Estimates, from a fitted model

Columns: ML-estimated energy gap [eV]; ML-estimated formation enthalpy [eV/atom]; ML-estimated high-frequency relative permittivity; ML-estimated thermal conductivity [W/(m K)]; ML-estimated relative permittivity
Mn$_{0.96}$Ca$_{0.04}$O$_{2.16}$H$_{0.32}$: 1.43, -1.81, 6.1, 3.81, 17.1
H$_{6}$C$_{3}$Cl$_{2}$O$_{0.9}$S$_{0.1}$: 5.23, -0.33, 2.51, 1.92, 3.79
RbBiS$_{2}$O$_{6}$: 3.62, -1.54, 3.44, 1.05, 16.1
Li2Y9Te9PdN5: 0.80, -1.57, 8.3, 2.20, 18.3
Eu$_{2}$Ta$_{2}$Hg$_{9}$I$_{6}$O$_{13}$: 2.12, -1.45, 5.3, 0.77, 14.2
Ag$_{2}$CdSnSe$_{4}$: 1.05, -0.38, 7.9, 0.80, 10.8
BaTiS$_{1.8}$Te$_{1.2}$: 0.22, -1.67, 10.2, 0.457, 31.8
CsNdMgSe$_{3}$: 2.78, -1.81, 4.70, 0.96, 10.9
Nd$_{5}$BaNaO$_{9}$: 4.71, -3.43, 4.18, 1.19, 25.4
Os$_{0.92}$Ir$_{0.08}$Se$_{2}$ (space group Pa-3, cubic): 1.08, -0.41, 16.0, 6.9, 20.1
Sr$_{2}$B$_{4}$H$_{2}$O$_{9}$: 6.35, -2.66, 2.75, 2.28, 7.5
CaZrO$_{0.36}$S$_{2.64}$: 2.34, -2.22, 7.0, 1.61, 38.0
YbIr9S25: 1.09, -0.59, 13.0, 7.4, 14.8
CsPb$_{0.6}$Pd$_{0.4}$I$_{3}$: 1.29, -0.98, 5.7, 0.291, 12.5
AgN3O9Pd (space group P-1): 2.42, -0.27, 3.26, 1.45, 5.00
BaH4ZrO2F6: 7.21, -2.78, 2.29, 1.18, 7.7